RbTlSe (space group P21/m) by ML-r²SCAN + spin-orbit coupling → valence spin splitting 0.00 meV
orthorhombic Rb3YV2O8 (space group Pmmn) by ML-r²SCAN + spin-orbit coupling → valence spin splitting 0.00 meV
monoclinic GaS2 (space group C2/m) by ML-r²SCAN + spin-orbit coupling → valence spin splitting 0.00 meV
monoclinic Pb2InCl5 (space group P2_1/c) by ML-r²SCAN + spin-orbit coupling → valence spin splitting 0.00 meV
orthorhombic BiSCl (space group Pnma) by ML-r²SCAN + spin-orbit coupling → valence spin splitting 0.00 meV
rhombohedral K15Sc15Te5Se24S16 (space group R-3m) by ML-r²SCAN + spin-orbit coupling → valence spin splitting 0.00 meV
monoclinic S11H14Cl3AsO6 (space group P2_1) by ML-r²SCAN + spin-orbit coupling → valence spin splitting 0.43 meV
Sr3As14 (space group P21/c) by ML-r²SCAN + spin-orbit coupling → valence spin splitting 0.00 meV